Machine-learning estimates, not calculations

Task: estimate the ML-predicted DFT-HSE06 result for an oxygen vacancy next to interstitial sodium in monoclinic hafnium oxide (remark: shallow levels aren't counted).
Answer: ε(1+/0) − E_v 4.79 eV